A fitted model's guesses for real and hypothetical materials (not calculations).

- In0.625Ga0.375As/Al0.625Ga0.375As0.4375Sb0.5625 on GaAs(001): ML-HSE06 + SOC (remark: this method failed a lab check) hole barrier from the first layer into the second -0.24 eV
- InAlAs (In content 93.75%)–In0.875Ga0.125As0.5Sb0.5 heterointerface, (001) orientation, at the in-plane lattice constant of GaSb: ML-HSE06 + SOC (remark: this method failed a lab check) hole barrier from the first layer into the second -0.46 eV
- InAsP (P content 75%)–ZnMgSe (Zn content 18.75%) heterointerface, (001) orientation, at the in-plane lattice constant of GaP: ML-HSE06 + SOC (remark: this method failed a lab check) hole barrier from the first layer into the second 1.42 eV
- InAs–ZnMgSe (Zn content 56.25%) heterointerface, (001) orientation, at the in-plane lattice constant of In0.375Al0.625As: ML-HSE06 + SOC (remark: this method failed a lab check) hole barrier from the first layer into the second 1.44 eV
- SiGe (Ge content 68.75%)–Al0.6875Ga0.3125As0.25Sb0.75 heterointerface, (001) orientation, at the in-plane lattice constant of InP: ML-HSE06 + SOC (remark: this method failed a lab check) hole barrier from the first layer into the second 0.16 eV
- In0.9375Al0.0625As0.875Sb0.125/In0.9375Al0.0625As0.75Sb0.25 on Ge(001): ML-HSE06 + SOC (remark: this method failed a lab check) hole barrier from the first layer into the second -0.15 eV
- CdSTe (Te content 62.5%)–CdTe heterointerface, (001) orientation, at the in-plane lattice constant of CdS0.375Te0.625: ML-HSE06 + SOC (remark: this method failed a lab check) hole barrier from the first layer into the second -0.35 eV
- Si0.96875Ge0.03125/In0.1875Al0.8125P on Si(001): ML-HSE06 + SOC (remark: this method failed a lab check) hole barrier from the first layer into the second 0.48 eV
- MgTe–Zn0.1875Cd0.6875Mg0.125Te heterointerface, (001) orientation, at the in-plane lattice constant of CdTe: ML-HSE06 + SOC (remark: this method failed a lab check) hole barrier from the first layer into the second -0.61 eV
- GaAs0.6875Sb0.3125/In0.875Ga0.125As0.9375P0.0625 on AlP(001): ML-HSE06 + SOC (remark: this method failed a lab check) hole barrier from the first layer into the second 0.22 eV
- InGaSb (In content 18.75%)–In0.6875Ga0.3125As0.1875P0.8125 heterointerface, (001) orientation, at the in-plane lattice constant of In0.25Ga0.75As: ML-HSE06 + SOC (remark: this method failed a lab check) hole barrier from the first layer into the second 1.39 eV
- Al0.5625Ga0.4375As0.375Sb0.625–InAlAs (In content 56.25%) heterointerface, (001) orientation, at the in-plane lattice constant of InP: ML-HSE06 + SOC (remark: this method failed a lab check) hole barrier from the first layer into the second 0.55 eV
- ZnS0.625Te0.375/GaAs0.5P0.5 on GaAs(001): ML-HSE06 + SOC (remark: this method failed a lab check) hole barrier from the first layer into the second -0.30 eV
- GaAsP (P content 12.5%)–AlGaAs (Al content 56.25%) heterointerface, (001) orientation, at the in-plane lattice constant of In0.3125Ga0.6875P: ML-HSE06 + SOC (remark: this method failed a lab check) hole barrier from the first layer into the second 0.26 eV
- InGaP (In content 87.5%)–In0.1875Al0.8125As0.875Sb0.125 heterointerface, (110) orientation, at the in-plane lattice constant of InP: ML-HSE06 + SOC (remark: this method failed a lab check) hole barrier from the first layer into the second -0.24 eV
- AlP/Si0.96875Sn0.03125 on Ge(001): ML-HSE06 + SOC (remark: this method failed a lab check) hole barrier from the first layer into the second -0.80 eV
- InAlAs (In content 87.5%)–Hg0.3125Zn0.6875Se0.1875Te0.8125 heterointerface, (001) orientation, at the in-plane lattice constant of In0.6875Ga0.3125As: ML-HSE06 + SOC (remark: this method failed a lab check) hole barrier from the first layer into the second -0.20 eV
- InGaAs (In content 81.25%)–In0.5Al0.5As0.25P0.75 heterointerface, (001) orientation, at the in-plane lattice constant of InP: ML-HSE06 + SOC (remark: this method failed a lab check) hole barrier from the first layer into the second 0.54 eV
- In0.0625Al0.4375Ga0.5N–AlN heterointerface, (10−10) orientation, at the in-plane lattice constant of AlP: ML-HSE06 + SOC (remark: this method failed a lab check) hole barrier from the first layer into the second 0.58 eV
- MgSTe (Te content 68.75%)–ZnMgTe (Zn content 31.25%) heterointerface, (110) orientation, at the in-plane lattice constant of Zn0.3125Mg0.6875Te: ML-HSE06 + SOC (remark: this method failed a lab check) hole barrier from the first layer into the second -0.31 eV
- Si0.875Sn0.125/Si0.96875Ge0.03125 on GaAs(001): ML-HSE06 + SOC (remark: this method failed a lab check) hole barrier from the first layer into the second 0.13 eV
- AlAsP (P content 81.25%)–AlAs heterointerface, (110) orientation, at the in-plane lattice constant of GaAs: ML-HSE06 + SOC (remark: this method failed a lab check) hole barrier from the first layer into the second -0.28 eV
- InGaAs (In content 87.5%)–Cd0.125Mg0.875S0.25Te0.75 heterointerface, (001) orientation, at the in-plane lattice constant of In0.875Ga0.125As: ML-HSE06 + SOC (remark: this method failed a lab check) hole barrier from the first layer into the second 0.59 eV
- AlAsP (P content 62.5%)–GaAsP (P content 18.75%) heterointerface, (001) orientation, at the in-plane lattice constant of GaAs0.375P0.625: ML-HSE06 + SOC (remark: this method failed a lab check) hole barrier from the first layer into the second -0.88 eV